Values estimated by a neural network for materials that may not exist (not simulated directly):

Task: estimate the ML-r2SCAN shifted to the HSE06 gap result for Li4TiO5 in I4/m.
Answer: n at 589 nm 2.05

Q: What does ML-r2SCAN shifted to the HSE06 gap + spin-orbit coupling give for triclinic Br7H8IPb8S8 in P-1?
A: The n at 589 nm is 2.71.

Q: What does ML-r2SCAN+rVV10 shifted to the HSE06 gap give for monoclinic cesium silver strontium bromide (Cs2Ag2SrBr6) in C2/m?
A: The n at 589 nm is 1.81.

Task: estimate the ML-r2SCAN+rVV10 shifted to the HSE06 gap result for C12H8O4S in C2/c.
Answer: n at 589 nm 1.92

Task: estimate the ML-r2SCAN shifted to the HSE06 gap result for monoclinic strontium zinc copper oxide (Sr3ZnCu2O6) in Cm.
Answer: n at 589 nm 2.31

Task: estimate the ML-r2SCAN+rVV10 shifted to the HSE06 gap result for orthorhombic bismuth indium sulfide (BiInS3) in Cmc21.
Answer: n at 589 nm 3.34

Q: What does ML-r2SCAN shifted to the HSE06 gap + spin-orbit coupling give for hexagonal barium lead fluoride (BaPb2F6) in P63/m?
A: The n at 589 nm is 1.79.

Q: What does ML-r2SCAN+U shifted to the HSE06 gap give for monoclinic gadolinium chromium fluoride (GdCr2F8) in P21/c?
A: The n at 589 nm is 1.56.

Q: What does ML-r2SCAN+U shifted to the HSE06 gap give for monoclinic AsCuMoO9V in C2?
A: The n at 589 nm is 2.19.

Task: estimate the ML-r2SCAN+rVV10 shifted to the HSE06 gap result for CaGe5Br12 in C2/m.
Answer: n at 589 nm 2.45

Q: What does ML-r2SCAN shifted to the HSE06 gap give for monoclinic Ba4CO9Tl2 in Cm?
A: The n at 589 nm is 2.03.

Q: What does ML-r2SCAN shifted to the HSE06 gap give for cubic titanium nickel antimonide (Ti3Ni3Sb4) in I-43d?
A: The n at 589 nm is 4.51.

Task: estimate the ML-r2SCAN shifted to the HSE06 gap result for Sr2Mg(CO3)3 in P-1.
Answer: n at 589 nm 1.64

Q: What does ML-r2SCAN+rVV10 shifted to the HSE06 gap give for NaRbMg2Cl6 in R3?
A: The n at 589 nm is 1.68.

Q: What does ML-r2SCAN+rVV10 shifted to the HSE06 gap give for Rb3Al2AcS6 in C2/m?
A: The n at 589 nm is 2.04.

Q: What does an ML model of an independent-particle absorption spectrum (r2SCAN+rVV10, shifted to HSE06's gap) give for trigonal Ag3Cl18Cs2Rh3Tl4 in P-3m1?
A: The n at 589 nm is 2.23.

Q: What does ML-r2SCAN+U shifted to the HSE06 gap give for orthorhombic palladium gallium oxide (PdGa2O5) in Pnnm?
A: The n at 589 nm is 2.38.

Q: What does ML-r2SCAN shifted to the HSE06 gap give for cubic rubidium sodium indium hydride (Rb2NaInH6) in Fm-3m?
A: The n at 589 nm is 1.90.

Q: What does ML-r2SCAN shifted to the HSE06 gap give for orthorhombic strontium silver scandium selenide (SrAgScSe3) in Cmcm?
A: The n at 589 nm is 3.07.

Q: What does ML-r2SCAN+U shifted to the HSE06 gap give for monoclinic strontium nickel iron oxide (SrNi3FeO8) in C2/m?
A: The n at 589 nm is 2.57.

Task: estimate the ML-r2SCAN+U shifted to the HSE06 gap result for monoclinic aluminum technetium tungsten fluoride (Al3TcW2F18) in P21/c.
Answer: n at 589 nm 1.56

Q: What does ML-r2SCAN+U shifted to the HSE06 gap give for monoclinic CoO16P4Pb3 in Pm?
A: The n at 589 nm is 2.14.

Task: estimate the ML-r2SCAN shifted to the HSE06 gap result for orthorhombic barium calcium uranium oxide (BaCa4U3O14) in Cmce.
Answer: n at 589 nm 2.01

Task: estimate the ML-r2SCAN+rVV10 shifted to the HSE06 gap result for monoclinic Ag2SeSiSrTe3 in Cm.
Answer: n at 589 nm 3.28

Task: estimate the ML-r2SCAN shifted to the HSE06 gap result for monoclinic BeF2 (beryllium difluoride) in P21/c.
Answer: n at 589 nm 1.325

Q: What does ML-r2SCAN+rVV10 shifted to the HSE06 gap give for triclinic Ag3Br10Cl9Ga3IrPt in P1?
A: The n at 589 nm is 2.24.

Q: What does ML-r2SCAN+rVV10 shifted to the HSE06 gap give for tetragonal Cl3IRb2Sn in I4mm?
A: The n at 589 nm is 2.21.

Task: estimate the ML-r2SCAN+rVV10 shifted to the HSE06 gap result for monoclinic calcium silver bromide (Ca3Ag2Br8) in C2/m.
Answer: n at 589 nm 1.86

Task: estimate the ML-r2SCAN+rVV10 shifted to the HSE06 gap result for monoclinic Bi6CdCsCu2Rb2S12 in Cc.
Answer: n at 589 nm 3.36

Task: estimate the ML-r2SCAN+rVV10 shifted to the HSE06 gap result for monoclinic AuPSSe2Tl in C2/m.
Answer: n at 589 nm 3.14

Q: What does ML-r2SCAN shifted to the HSE06 gap give for double perovskite NbO6SmSr2?
A: The n at 589 nm is 2.06.

Q: What does ML-r2SCAN+U shifted to the HSE06 gap give for Sr16MnV7O32 in C2/m?
A: The n at 589 nm is 2.27.